Surrogate-model predictions

{"compound": "silicon", "system": "Bi substituting Si and migrating via a Si vacancy in charge state 0", "method": "ML-HSE06", "rate-limiting migration barrier [eV]": 2}
{"compound": "sapphire (Al2O3)", "system": "Na_i-Ni_i pair", "method": "ML-estimated HSE06", "remark": "shallow levels aren't counted", "+3/+2 charge-state transition energy above the VBM [eV]": 2.46}
{"compound": "polar orthorhombic HfO2", "system": "Ti substituting for Hf as a nearest neighbour of an interstitial Cu atom", "method": "ML-estimated HSE06", "complex binding energy with E_F at the host's own trapped hole's level [eV]": 0.32}
{"compound": "wurtzite AlN", "space_group": "P63mc", "system": "Y on Al's site next to interstitial Cl", "method": "ML-predicted HSE06", "fixed-charge binding energy for Y_Al(0) + Cl_i(-1) → Y_Al–Cl_i(-1) [eV]": 0.65}
{"compound": "Hf0.5Zr0.5O2 in hafnia's polar orthorhombic form, with Hf and Zr in alternate (001) planes", "system": "Zr monovacancy paired with Zn at a site normally held by Zr at nearest-neighbour distance", "method": "ML-HSE06", "remark": "shallow levels aren't counted", "transition level above valence band (-2/-3) [eV]": 1.96}
{"compound": "wurtzite GaN", "system": "nearest-neighbour pair of a single Be interstitial and O occupying one N site", "method": "ML-HSE06", "remark": "shallow levels aren't counted", "ε(+3/+1) above the valence band maximum [eV]": 2.56}
{"compound": "ZnSe", "system": "interstitial Hf in charge state +1, zinc-blende", "method": "estimated r2SCAN", "kinetic barrier to long-range diffusion [eV]": 1.33}
{"compound": "bulk 2H-WS2", "system": "nearest-neighbor pair of an extra, interstitial Fe atom and a missing W atom", "method": "estimated HSE06", "binding energy of the 0 complex [eV]": 2.54}
{"compound": "monoclinic ZrO2", "space_group": "P21/c", "system": "C on the O site next to substitutional Sb on the Zr sublattice", "method": "estimated HSE06", "binding energy at E_F = the host's own trapped hole's level [eV]": -1.26}
{"compound": "rhombohedral LaAlO3", "system": "As in interstitial configuration [+1]", "method": "ML-r2SCAN", "activation energy for migration [eV]": 1.37}
{"compound": "SnO", "system": "diffusing Hf interstitials with charge +1, tetragonal", "method": "estimated HSE06", "diffusion barrier [eV]": 1.37}
{"compound": "Si3N4", "space_group": "P63/m", "system": "P_N + V_N complex with charge +3, β-phase", "method": "ML-HSE06", "migration energy [eV]": 3.89}
{"compound": "zinc-blende BAs", "system": "Ti in interstitial configuration with charge +2", "method": "estimated r2SCAN", "long-range migration barrier [eV]": 2.58}
{"compound": "rock-salt MgO", "system": "complex of the Co_i defect and the O vacancy at nearest-neighbour separation", "method": "ML-predicted HSE06", "pair binding energy (v_O(0) + Co_i(-1) → v_O–Co_i(-1)) [eV]": 1.21}
{"compound": "AlAs", "system": "N substituting As and migrating via a As vacancy with charge 0, zinc-blende", "method": "ML-predicted r2SCAN", "migration enthalpy [eV]": 2.85}
{"compound": "zincite (ZnO)", "system": "nitrogen replacing an oxygen atom beside substitutional carbon on the oxygen sublattice", "method": "ML-predicted HSE06", "stabilization energy of the pair in C_O(+2) + N_O(+1) → C_O–N_O(+3) [eV]": 3.56}
{"compound": "Ga2O3", "system": "Ni_Ga with a neighbouring V_Ga [-2], β-phase", "method": "ML-predicted r2SCAN", "migration barrier [eV]": 2.31}
{"compound": "zinc-blende ZnTe", "system": "P on Te's site next to interstitial Be", "method": "estimated HSE06", "energy gain upon P_Te(-1) + Be_i(0) → P_Te–Be_i(-1) [eV]": 0.4}
{"compound": "zinc-blende CdTe", "space_group": "F-43m", "system": "nearest-neighbour pair of one Co atom in an interstitial position and the I_Te substitutional defect", "method": "ML-predicted HSE06", "remark": "shallow levels aren't counted", "thermodynamic +2/0 level above the valence band [eV]": 1.43}
{"compound": "germanium", "system": "Sn substituting for Ge and one Zn atom in place of a host Ge atom side by side", "method": "surrogate HSE06", "neutral-state association energy [eV]": 0.1}
{"compound": "fluorite CeO2", "system": "Hf_Ce-Re_Ce pair", "method": "surrogate HSE06", "energy gain upon Hf_Ce(0) + Re_Ce(0) → Hf_Ce–Re_Ce(0) [eV]": 0.23}
{"compound": "rutile GeO2", "system": "nitrogen on the oxygen site paired with scandium at a germanium site", "method": "ML-estimated HSE06", "binding energy for E_F pinned at the valence band's top [eV]": 2.05}
{"compound": "InGaZnO4", "space_group": "P2/m", "system": "Al on In's site next to Si on Zn's site, an ordered alloy", "method": "ML-HSE06", "binding energy (positive if they attract) (Al_In(0) + Si_Zn(+2) → Al_In–Si_Zn(+2)) [eV]": 0.04}
{"compound": "zircon, ZrSiO4", "system": "complex of As on the Si site and W in place of one Si atom", "method": "ML-estimated HSE06", "binding energy of the 0 complex [eV]": 0.8}
{"compound": "alpha-quartz SiO2", "space_group": "P3221", "system": "complex of As substituting for O and a P atom occupying a Si site", "method": "surrogate HSE06", "binding energy (attraction positive) for As_O(-1) + P_Si(+1) → As_O–P_Si(0) [eV]": 2.46}
{"compound": "CaF2", "space_group": "Fm-3m", "system": "Y substituting Ca and migrating via a Ca vacancy [-1], fluorite-type", "method": "ML-predicted HSE06", "long-range migration barrier [eV]": 2.57}
{"compound": "C-type Sc2O3", "system": "first-neighbour pair formed by the Ti-on-Sc substitution and S substituting for O", "method": "ML-estimated HSE06", "binding energy (positive if they attract) (S_O(0) + Ti_Sc(+1) → S_O–Ti_Sc(+1)) [eV]": 0.51}
{"compound": "hexagonal La2O3", "system": "I_O substitutional defect directly beside the Be interstitial", "method": "estimated HSE06", "binding energy (positive if they attract) (between neutral defects) [eV]": 0.48}
{"compound": "bixbyite In2O3", "system": "S on the O site next to Ti at an In site", "method": "ML-estimated HSE06", "Fermi-level-dependent binding energy at the conduction band's bottom [eV]": 0.05}
{"compound": "4H-SiC", "space_group": "P63mc", "system": "Mg_C-Si_i complex", "method": "ML-HSE06", "remark": "shallow levels aren't counted", "transition level above valence band (+2/+1) [eV]": 1.35}
{"compound": "bulk hexagonal BN", "system": "interstitial Ge atom carrying total charge +1", "method": "surrogate HSE06", "migration barrier [eV]": 0.27}
{"compound": "zinc-blende SiGe", "system": "B on Ge's site next to W on Si's site, an ordered alloy", "method": "ML-estimated HSE06", "complex binding energy for total charge +1 [eV]": 0.68}